Estimates, from a fitted model

# ML-estimated enthalpy of formation [eV/atom]; ML-estimated melting temperature T_m [K]
GaMo2.82Se0.18: -0.16, 1971
cerium(IV) germanate: -2.8, 1779
Rb2TiI6: -1.3, 762
Cs5Cr2PtCl13: -1.8, 892
B2Pt2O7: -1.5, 1380
rhombohedral calcium nitride chloride (space group R-3m): -1.8, 1775
dysprosium oxyfluoride: -4.2, 2429
monoclinic Na3GaH6 (space group P2_1/c): -0.17, 569
copper selenate: -0.8, 854
TlBiBr4: -0.8, 610
manganese tetrathiomolybdate: -0.72, 1215
CoTe: -0.20, 1293
Hg2Pt6: -0.03, 1516
Zn0.3Cd0.7O: -1.4, 1583
CrFeO4: -1.7, 1330
CrH8SO8: -1.3, 632
GdSH: -1.7, 1819
SrMg2H6S2O12: -2.0, 884
NaTeO3: -1.5, 1109
LaO: -3.1, 2674
Sr3Nd2Hf3O12: -3.7, 2647
K5Al3F14: -3.6, 998
CsIBr4: -0.9, 546
FeAl2S4: -1.2, 1482
HfAl0.4Zn2.6: -0.33, 1411
Gd6WO12: -3.5, 2331
scandium bromide: -2.0, 1009
ZrTi2O6: -3.4, 2164
Li2ZrBi2TeO9: -2.0, 1381
Na6Gd3As5: -1.0, 1434
K3Y2Cl9: -2.5, 927
Zn2Sn: -0.01, 602